# Properties predicted by machine learning for known or invented materials (not simulated directly)

When F-43m CuI(110) on Fd-3m MgAl2O4(110) is calculated with ML-r2SCAN+rVV10 (remark: this method failed a lab check), the interfacial work of separation is 0.56 J/m^2.
We ran ML-r2SCAN+rVV10 on tetragonal CaWO4(101) grown on cubic BaSnO3(110) (remark: this method failed a lab check) and found that its interfacial work of separation is 1.05 J/m^2.
When cubic LaPd3(111) grown on orthorhombic CoAsS(010) is calculated with ML-r2SCAN+rVV10 (remark: this method failed a lab check), the interfacial work of separation is 1.89 J/m^2.
We ran ML-r2SCAN+rVV10 on tetragonal Hf5Te4(110) grown on cubic Si(110) (remark: this method failed a lab check) and found that its interfacial work of separation is 1.40 J/m^2.
We ran ML-r2SCAN+rVV10 on cubic MgS(100) grown on orthorhombic SrBi2Ta2O9(100) (remark: this method failed a lab check) and found that its interfacial work of separation is 1.23 J/m^2.
When tetragonal Hg2GeSe4(001) grown on monoclinic Al2O3(100) is calculated with ML-r2SCAN+rVV10 (remark: this method failed a lab check), the interfacial work of separation is 0.36 J/m^2.
We ran ML-r2SCAN+rVV10 on Fm-3m PtSn2(111) on Fm-3m YP(100) (remark: this method failed a lab check) and found that its interfacial work of separation is 0.89 J/m^2.
When rhombohedral SrZrN2(10-14) grown on orthorhombic Y3TaO7(100), coincidence cell 2 is calculated with ML-r2SCAN+rVV10 (remark: this method failed a lab check), the interfacial work of separation is 1.54 J/m^2.
We ran ML-r2SCAN+rVV10 on Pbcn Rh2O3(100) on I-4 Cu2ZnSnSe4(001), fit 2 (remark: this method failed a lab check) and found that its interfacial work of separation is 1.82 J/m^2.
We ran ML-r2SCAN+rVV10 on tetragonal BiOF(001) grown on rhombohedral MoS2(0001) (remark: this method failed a lab check) and found that its interfacial work of separation is 0.31 J/m^2.
When cubic KBr(100) grown on orthorhombic Ba5Sb4(100) is calculated with ML-r2SCAN+rVV10 (remark: this method failed a lab check), the interfacial work of separation is 0.35 J/m^2.
When cubic Li(111) grown on cubic Cu3TaTe4(110), coincidence cell 2 is calculated with ML-r2SCAN+rVV10 (remark: this method failed a lab check), the interfacial work of separation is 1.28 J/m^2.
When hexagonal MgB2(10-10) grown on monoclinic GdTaO4(11-1) is calculated with ML-r2SCAN+rVV10 (remark: this method failed a lab check), the interfacial work of separation is 1.64 J/m^2.
We ran ML-r2SCAN+rVV10 on rhombohedral ZnPtF6(11-20) grown on rhombohedral CaSnO3(0001) (remark: this method failed a lab check) and found that its interfacial work of separation is 0.44 J/m^2.
We ran ML-r2SCAN+rVV10 on I41/amd Sn(100) on F-43m CdSe(110) (remark: this method failed a lab check) and found that its interfacial work of separation is 0.47 J/m^2.
We ran ML-r2SCAN+rVV10 on cubic BaO(100) grown on monoclinic AlGa3N4(010) [wurtzite (11-20)] (remark: this method failed a lab check) and found that its interfacial work of separation is 1.78 J/m^2.
When Fd-3m LaMg2(100) on I41/amd ScPO4(110) is calculated with ML-r2SCAN+rVV10 (remark: this method failed a lab check), the interfacial work of separation is 1.05 J/m^2.
When tetragonal Zr2Ni(110) grown on cubic SrS(100), coincidence cell 2 is calculated with ML-r2SCAN+rVV10 (remark: this method failed a lab check), the interfacial work of separation is 1.23 J/m^2.
When cubic LaRu2(110) grown on monoclinic Ni3Sn4(001) is calculated with ML-r2SCAN+rVV10 (remark: this method failed a lab check), the interfacial work of separation is 3.09 J/m^2.
We ran ML-r2SCAN+rVV10 on orthorhombic RuAs2(010) grown on cubic Po(100) (remark: this method failed a lab check) and found that its interfacial work of separation is 1.04 J/m^2.
We ran ML-r2SCAN+rVV10 on cubic Co2MnSi(111) grown on hexagonal TaSi2(0001) (remark: this method failed a lab check) and found that its interfacial work of separation is 5.01 J/m^2.
When orthorhombic Co2Si(001) grown on rhombohedral Ba2NF(10-14) is calculated with ML-r2SCAN+rVV10 (remark: this method failed a lab check), the interfacial work of separation is 1.73 J/m^2.
When cubic PdAs2(100) grown on tetragonal SnF4(001) is calculated with ML-r2SCAN+rVV10 (remark: this method failed a lab check), the interfacial work of separation is 0.28 J/m^2.
We ran ML-r2SCAN+rVV10 on cubic RbAu(100) grown on rhombohedral GaF3(11-20) (remark: this method failed a lab check) and found that its interfacial work of separation is 1.04 J/m^2.
We ran ML-r2SCAN+rVV10 on orthorhombic ZnSiN2(010) grown on trigonal BaMg2As2(10-11) (remark: this method failed a lab check) and found that its interfacial work of separation is 1.13 J/m^2.
We ran ML-r2SCAN+rVV10 on rhombohedral CdCN2(01-12) grown on orthorhombic Pd7Se4(100) (remark: this method failed a lab check) and found that its interfacial work of separation is 0.97 J/m^2.
We ran ML-r2SCAN+rVV10 on R-3c Cr2O3(0001) on P63/mmc Mg(10-11) (remark: this method failed a lab check) and found that its interfacial work of separation is 2.12 J/m^2.
We ran ML-r2SCAN+rVV10 on tetragonal HfSiS(001) grown on rhombohedral B(10-11) (remark: this method failed a lab check) and found that its interfacial work of separation is 1.51 J/m^2.
When hexagonal Ti3AlC2(0001) grown on cubic Cu(110), coincidence cell 4 is calculated with ML-r2SCAN+rVV10 (remark: this method failed a lab check), the interfacial work of separation is 3.96 J/m^2.
We ran ML-r2SCAN+rVV10 on trigonal SiTe2(10-10) grown on orthorhombic Sr3As4(010), coincidence cell 2 (remark: this method failed a lab check) and found that its interfacial work of separation is 0.72 J/m^2.
We ran ML-r2SCAN+rVV10 on Fm-3m Rh(110) on Fm-3m Cu(100), fit 2 (remark: this method failed a lab check) and found that its interfacial work of separation is 3.93 J/m^2.
We ran ML-r2SCAN+rVV10 on cubic Rh2P(100) grown on rhombohedral Cs2O(0001) (remark: this method failed a lab check) and found that its interfacial work of separation is 0.64 J/m^2.